Machine-learning estimates, not calculations

* Fm-3m DyH2(111) on C2/m Ni3Sn4(001): ML-predicted r²SCAN+rVV10 work of separation (WoS) 1.72 J/m2
* P63/mmc NiSb(10-11) on Cmcm ZrGe2(021): ML-predicted r²SCAN+rVV10 work of separation (WoS) 2.13 J/m2
* Ru$_{2}$B$_{3}$ (10$\bar{1}$2)/Mo$_{2}$GaC (10$\bar{1}$0): ML-predicted r²SCAN+rVV10 work of separation (WoS) 4.28 J/m2
* Mg (10$\bar{1}$0)/CoSi$_{2}$ (110): ML-predicted r²SCAN+rVV10 work of separation (WoS) 2.4 J/m2
* Mo$_{5}$Si$_{3}$ (100)/Fe$_{2}$B (101): ML-predicted r²SCAN+rVV10 work of separation (WoS) 4.41 J/m2
* WC (11$\bar{2}$0)/ZrGe$_{2}$ (001): ML-predicted r²SCAN+rVV10 work of separation (WoS) 3.18 J/m2
* Fm-3m VN(100) on Pnma PrScO3(100): ML-predicted r²SCAN+rVV10 (remark: this method failed a lab check: work of separation) work of separation (WoS) 1.41 J/m2
* P-3m1 MgAl2C2(0001) on R-3m Sb2Te3(0001): ML-predicted r²SCAN+rVV10 work of separation (WoS) 0.53 J/m2
* P4/mmm TiAlN2(001) [rock salt (100)] on I4/mmm NbGa3(001): ML-predicted r²SCAN+rVV10 work of separation (WoS) 2.11 J/m2
* Pm-3m VTc(111) on Imm2 Cu2SnTe3(121): ML-predicted r²SCAN+rVV10 work of separation (WoS) 3.4 J/m2
* V (100)/TiAlN$_{2}$ (110) [rock salt (100)]: ML-predicted r²SCAN+rVV10 work of separation (WoS) 4.58 J/m2
* Pnma AlO2H(100) on P-3m1 SrMg2N2(10-11): ML-predicted r²SCAN+rVV10 work of separation (WoS) 1.17 J/m2